| formula | functional | remark | conduction band offset ΔEc (positive if lower in the first layer) [eV] |
|---|---|---|---|
| AlAs0.3125P0.5625Sb0.125/GaP on AlP0.8125Sb0.1875(001) | ML-HSE06+SOC | this method failed a lab check | 0.22 |